Estimates for ideal, clean interfaces

crystal  method  work of separation W_sep [J m⁻²]
Sr4As2O (101) with a MnF2 (100) overlayer  estimated r2SCAN+rVV10  1.2
Li (110) with a WC (10-10) overlayer  estimated r2SCAN+rVV10  2.8